Example 2.3. SiSn0.8C0.2 has an ML-estimated hardness of 7.3 GPa.

Ti0.95Pt0.05 (ML-estimated hardness: 3.43 GPa)